# ML estimates for real and hypothetical materials

crystal	symmetry	functional	resistivity times mean free path [×10⁻¹⁶ Ω m²]
La2Si19Pd12Ru9	Pnnm	ML-r2SCAN	39.2
Mo3Pd4Ag2	P-4m2	ML-r2SCAN	10.9